Machine-learning estimates, not calculations

1. tetragonal CoSn₂(101)/rhombohedral RbLuSe₂(10-14) junction: surrogate r²SCAN+rVV10 (remark: this method failed a lab check: work of separation) work of separation 0.43 J/m²
2. hexagonal Zr(0001)/tetragonal Ir₃Si(001) junction: surrogate r²SCAN+rVV10 work of separation 5.95 J/m²
3. I4/mmm WSi2(001) on Fd-3m Pd13Te3(100): surrogate r²SCAN+rVV10 work of separation 3.94 J/m²
4. Fm-3m Rh(111) on P63/mmc Zr2InN(0001): surrogate r²SCAN+rVV10 work of separation 5.91 J/m²
5. orthorhombic SrH₂(100)/rhombohedral Ag₃AsSe₃(11-20) junction: surrogate r²SCAN+rVV10 work of separation 0.91 J/m²
6. Pm-3m FeRh(110) on R-3m PdCoO2(01-12): surrogate r²SCAN+rVV10 work of separation 3.11 J/m²
7. rhombohedral CrI₃(0001)/monoclinic BiVO₄(010) junction: surrogate r²SCAN+rVV10 work of separation 0.25 J/m²
8. cubic NbC(100)/orthorhombic Ca₂Sn(100) junction: surrogate r²SCAN+rVV10 (remark: this method failed a lab check: work of separation) work of separation 0.93 J/m²
9. orthorhombic Ag₂GeS₃(100)/monoclinic HfO₂(11-1) junction: surrogate r²SCAN+rVV10 work of separation 0.42 J/m²
10. cubic LaH₂(111)/delafossite PtCoO₂(01-12) junction: surrogate r²SCAN+rVV10 work of separation 2.73 J/m²
11. bcc Ta(110)/tetragonal MnF₂(110) junction: surrogate r²SCAN+rVV10 (remark: this method failed a lab check: work of separation) work of separation 2.03 J/m²
12. hexagonal TaB₂(0001)/CsCl-type LiTl(111) junction: surrogate r²SCAN+rVV10 work of separation 2.62 J/m²